README: all listed values are machine-learned estimates of what the stated method would give and should not be cited as calculations or measurements. Some random noise has been added.

In the case of the Ni(111)/Hf-ended SrHfO3(010) (orthorhombic perovskite structure) stack with C at a coverage of 0.60 ML between the layers (remark: not checked against measurements), the relaxed work of separation from ML-r2SCAN is about 0.6 J/m2.
Within ML-HSE06, the neutral-pair binding energy (positive when the pair is more stable than its separate neutral parts) for one S atom in place of a host Ge atom and substitutional Cr on the Si site on neighbouring sites in SiGe (F-43m) comes to about 2.61 eV.
Evaluating the defect-pair binding energy (all species neutral, positive for attraction) for a pair of adjacent defects in GaN comprising the Bi_N substitutional defect and Ge on the Ga sublattice with ML-HSE06 gives 0.20 eV.
Entry for the first-neighbour pair formed by the Te_O substitutional defect and the Zn interstitial in tetragonal SrTiO3: ML-HSE06 binding energy (drop in energy from two distant neutral defects to one neutral pair) = 0.3 eV.
The ML-HSE06 data give the trapping energy (energy released when the neutral cluster binds one more neutral interstitial) for the Al3V complex in Ge with an interstitial Fe atom attached as 2.05 eV.
[ML-r2SCAN+rVV10] The interfacial work of separation for Bi(0001) bonded to V-ended VB2(0001) (aluminium diboride structure) with a sheet density of 4.1e14 B atoms per cm² in between (remark: this method has passed no lab check, and failed one on pairs that react) is 1.5 J/m2.
For the interfacial segregation energy for a single Ru interstitial at the In (body-centred tetragonal)/Si(110) interface (remark: an idealized interface), the ML-r2SCAN value is about -1.4 eV.
Property: work of separation after relaxation; system: the Cd(0001)/FeSi-type CoSi(110) junction incorporating Cl at a coverage of 0.82 ML (remark: not checked against measurements); ML-r2SCAN value: 0.83 J/m².
Based on ML-HSE06, the pair binding energy (neutral charge states, negative if unbound) for a complex of an added Sc atom on top of the layer and the Ti adatom at nearest-neighbour separation in monolayer MoS2 is estimated at about 1.12 eV.
Q: What is the ML-r2SCAN segregation energy per atom (most stable interface position minus a position inside the semiconductor) for the Sb_Si substitutional defect at the Si(001) face beneath a layer of Mg (remark: an idealized interface)? A: -0.69 eV.
Our ML-HSE06 estimate of the neutral binding energy (referenced to the two isolated neutral defects, positive if pairing is favoured) for the first-neighbour pair formed by Zn substituting for Ge and interstitial W in germanium is 1.8 eV.
[ML-r2SCAN] The separation energy per unit area (after relaxation, impurity kept on the side that minimizes the energy) for the Ca(111)-on-rock salt-type TiN(110) interface carrying a sheet density of 1.3e15 Mg atoms per cm² (remark: not checked against measurements) is 1.38 J/m².
Evaluating the segregation energy (dopant energy at the best interface site minus that inside the semiconductor) for the Sb-on-Si substitution at the buried interface of YRh2 (relaxed from COD 1537870)-covered Si(001) (remark: an idealized interface) with ML-r2SCAN gives about -0.3 eV.
ML-r2SCAN puts the bulk-to-interface transfer energy (dopant energy at the best interface site minus that in the semiconductor) for the Ta interstitial at the junction of amorphous Ta0.9Nb0.1O2.5 and Si(001) (remark: an idealized interface; a learned potential made the glass) at about 0.1 eV.
